Estimated by a model fitted to DFT

| formula | space group | system | theory | remark | result |
|---|---|---|---|---|---|
| 4H-SiC | - | single K atom replacing Si adjacent to a single Be atom replacing Si | ML-HSE06 | shallow levels aren't counted | transition level above valence band (+1/0) 0.68 eV |
| sapphire (Al2O3) | - | substitutional Te on the O site with C on the Al sublattice as its nearest neighbour | ML-estimated HSE06 | shallow levels aren't counted | -2/-3 level relative to the VBM 6.24 eV |
| ferroelectric orthorhombic HfO2 | - | nearest-neighbor pair of an extra, interstitial copper atom and strontium in place of one hafnium atom | ML-predicted HSE06 | shallow levels aren't counted | +2/+1 level relative to the VBM 0.67 eV |
| zinc-blende InP | F-43m | nearest-neighbour pair of an empty P lattice site and As occupying one P site | ML-HSE06 | shallow levels aren't counted | +3/+1 charge-state transition energy above the VBM 0.21 eV |
| alpha-quartz SiO2 | P3221 | S on the O sublattice immediately neighbouring a single P atom replacing Si | ML-estimated HSE06 | shallow levels aren't counted | transition level above valence band (+1/-1) 5.55 eV |
| beta-Ga2O3 | C2/m | Hf on Ga's site next to interstitial C | ML-predicted HSE06 | shallow levels aren't counted | thermodynamic charge transition level (+2/+1) from the valence band 2.74 eV |